Formula	Symmetry	Theory	Static dielectric constant
ordered In₀.₅Al₀.₅Te	P6̄m2	ML-r²SCAN and r²SCAN+rVV10	9.8
F8 Mn7 O6	Pmc2₁	ML-r²SCAN+U and HSE06	10.0
Al2 Bi1 In1 Sb2	Imm2	ML-r²SCAN	14.7
TiFeIrGa	F-43m	ML-r²SCAN	57.1
InTiF6	P-1	ML-r²SCAN+U, with HSE06's ε∞	6.45
C₁₇H₈F₃N₅	P1̄	ML-r²SCAN and r²SCAN+rVV10	4.11
As1 B7 Na2 O22 Sr8	P1	ML-r²SCAN	10.4
Cu2 Mn1 S4 Zr1	I4̄2m	ML-r²SCAN	10.4
C₁₂H₁₅NO₆	P2₁	ML-r²SCAN and r²SCAN+rVV10	3.92
O10 Sr4 Ti3	Pbca	ML-r²SCAN	122
SrCaZr2O6	P-1	ML-r²SCAN	18.5
Bi1 N1 Sr3	P6₃/mmc	ML-r²SCAN and r²SCAN+rVV10	23.8